Crystal; Space group; Case; Functional; Remark; Result
Bi2CoSbO8; Cmmm; -; ML-r2SCAN+U; -; bulk modulus 161 GPa
GaRuS3; P-31m; (20-21) surface plane; ML-r2SCAN+rVV10; -; surface energy 0.50 J/m2
GaSb0.375As0.625/InP heterojunction (substrate: GaAs(001)); -; -; ML-HSE06 with spin–orbit coupling; this method failed a lab check; hole barrier from the first layer into the second 0.83 eV
Mn4Cu18Ge6B; P3; -; ML-r²SCAN; -; bulk modulus 129 GPa
La2MnIr3Si4; P-4m2; neutral missing Mn atom (v_Mn), Mn-rich chemical potentials; ML-r²SCAN; -; formation energy 1.24 eV
PbSbO2I; Cmcm; -; ML-r2SCAN+rVV10; -; electron effective mass 0.38 m_e
amorphous Mo52Y32Hf16 oxide; -; -; ML-r2SCAN with HSE06's shift; "a learned potential made the glass; this method failed a lab check"; estimated Tauc gap 4.11 eV
AgCu2GaS4; I-42m; -; ML-r²SCAN; -; mean linear thermal expansion at 300 K 8.4 ppm/K